However they are worded, all statements below give machine-learned estimates of the named method's results, not calculations or measurements. Some random noise has been added.

Modelling substitutional Sn on the Si site at the boundary between Si (110) and a film of NiB (remark: an idealized interface) with surrogate r²SCAN, one finds that the solute segregation energy (energy with the dopant at its preferred interface site less that with it in the semiconductor) is about -0.12 eV.
We report the surrogate r²SCAN interfacial segregation energy for the H_i defect placed at the ZrGe (FeB type)-on-Ge (111) interface (remark: an idealized interface) as -1.10 eV.
The predicted bulk-to-interface segregation energy for an extra Nb atom between lattice sites located at the SiGe (110)/K boundary (remark: an idealized interface), using surrogate r²SCAN, is about -1.7 eV.
The segregation energy (energy change on moving the dopant from inside the semiconductor to its most stable interface site) that surrogate r²SCAN assigns to the YGa2 (relaxed from COD 1523117)/Si (111) interface with an interstitial C atom (remark: an idealized interface) is about -1.8 eV.
Surrogate r²SCAN predicts the segregation energy for the Na interstitial in the interfacial region of NiP/Si (110) (remark: an idealized interface) to be about -2.11 eV.
If surrogate r²SCAN is used for C on the Si sublattice where ScGa3 meets Si (110) (remark: an idealized interface), the resulting dopant segregation energy (positive if the dopant prefers the semiconductor interior to every interface site) is -0.9 eV.
The predicted interfacial segregation energy for one Al atom in an interstitial position at the plane of contact between Y3Si5 (AlB2 type with ordered vacancies) and SiGe (001) (remark: an idealized interface), using surrogate r²SCAN, is -2.52 eV.
Note that the surrogate r²SCAN best-site segregation energy (interface minus semiconductor interior) for interstitial Hf sitting between the Be5Au film and the Si (001) surface (remark: an idealized interface) is -2.5 eV.
This section concerns the Sc interstitial where ZrGe2 (C49) meets Si (001) (remark: an idealized interface), whose dopant segregation energy (best interface site relative to the semiconductor interior, negative if the interface is preferred) in surrogate r²SCAN is -2.0 eV.
For the bulk-to-interface transfer energy (dopant energy at the best interface site minus that in the semiconductor) of the NbIr3/Ge (110) interface with interstitial Zn (remark: an idealized interface), surrogate r²SCAN yields -2.5 eV.
When N occupying one Ge site at the junction of RhSi and Ge (001) (remark: an idealized interface) is treated with surrogate r²SCAN, the segregation energy (best interface site versus semiconductor bulk, negative values favour pile-up) is -1.82 eV.
